Properties predicted by machine learning (not first-principles results):

The (110) surface of CaHf2O5 (Cmmm) was studied in ML-r2SCAN, where its ionization energy equals 6.15 eV. the (0001) trigonal Cd2 F10 Si1 Sn1 surface (P-3m1) was studied in ML-r2SCAN+rVV10, where its ionization energy equals 7.11 eV. Within ML-r2SCAN, the (010) surface of K2PbO3 (Cmce) is found to have an ionization energy of 4.13 eV. A (1 0 -1) slab of triclinic CuSiO<sub>3</sub> (copper metasilicate) (P-1) was studied in ML-r2SCAN+U+rVV10, where its ionization energy equals 7.02 eV. Within ML-r2SCAN+rVV10, the (0 1 0) monoclinic C<sub>2</sub>H<sub>6</sub>CsF<sub>2</sub>Ga surface (C2/c) is found to have an ionization energy of 6.31 eV. The (0001) surface of Y6TeN12 (R-3) was studied in ML-r2SCAN+rVV10, where its ionization energy equals 4.60 eV. Within ML-r2SCAN, the (0001) rhombohedral Cs1 Na4 P2 Rb1 surface (R-3m) is found to have an ionization energy of 1.57 eV. the (1 0 0) tetragonal Ba1 O16 Ti8 surface (I-4) was studied in ML-r2SCAN+U, where its ionization energy equals 3.72 eV. A (0 0 1) slab of orthorhombic CrSbO<sub>4</sub> (chromium antimonate) (P2<sub>1</sub>2<sub>1</sub>2) was studied in ML-r2SCAN, where its ionization energy equals 6.19 eV. Within ML-r2SCAN, the (1 0 0) monoclinic Lu1 O3 Sc1 surface (P2<sub>1</sub>/c) is found to have an ionization energy of 5.77 eV. the (0 1 0) orthorhombic Ag3 Se4 V1 surface (Pmn2<sub>1</sub>) was studied in ML-r2SCAN, where its ionization energy equals 5.58 eV. Within ML-r2SCAN+rVV10, the (0 0 1) tetragonal Cu1 Hg2 Sc1 Se4 surface (I-42m) is found to have an ionization energy of 5.57 eV.